Surrogate-model predictions

Task: estimate the surrogate r2SCAN+rVV10 result for CsCl-type ThTe(110) on perovskite CaSnO<sub>3</sub>(001) (remark: this method failed a lab check: work of separation).
Answer: interfacial work of separation 4 J m⁻²